Crystal; Theory; Interface energy [J/m²]
6H-SiC(0001) with a Ti₄P₃ overlayer; ML-r2SCAN meta-GGA; 2.05
Hf2Cu on AlSb(001); ML-r2SCAN meta-GGA; 0.46